Cr(110)/monolayer SnS2 junction by ML-r2SCAN+rVV10 => energy per unit area to separate the interface into unrelaxed slabs 7.60 J m⁻²
InSb in F-43m, no. 216, H_i defect by ML-r2SCAN+rVV10 with HSE06 band edges (remark: further charges may be stable) => (0/+) thermodynamic transition level above the valence band edge 0.36 eV
monolayer GaTe on Ni(111) by ML-r2SCAN+rVV10 => energy per unit area to separate the interface into unrelaxed slabs 1.14 J m⁻²
ZnP4O11 in P21/c, no. 14 by ML-r2SCAN+rVV10 => ΔHf -2.22 eV per atom
Sr3Al2O6 (001) in I4/mmm, no. 139, from the bulk band edges by ML-HSE06 => valence band maximum below the vacuum level 4.48 eV
WSi2(101)/RuS2(100) contact by ML-r2SCAN+rVV10 with HSE06 band edges (remark: this method failed a lab check) => n-type barrier height 0.16 eV
YCoSi2 in P63/mmc, no. 194 by ML-r²SCAN => plasma frequency 4.49 eV
Zr in P63/mmc, no. 194, isolated Mg solute atom by ML-r²SCAN => heat of solution with respect to the pure elemental solute 0.23 eV
Zr5Si3 on 3C-SiC(001) by ML-r²SCAN => interfacial energy γ 1.99 J m⁻²
Cu2CdGeSeS3 in Cm, no. 8 by ML-r²SCAN => bulk modulus B 74 GPa
RuAl(110) on Ta2O5(110) (B-type pentoxide structure) by ML-r2SCAN+rVV10 with HSE06 band edges => n-type barrier height 1.63 eV
film of RhAs on GaN(10-10) by ML-r2SCAN with HSE06 band edges (remark: this method failed a lab check) => n-type barrier height 1.19 eV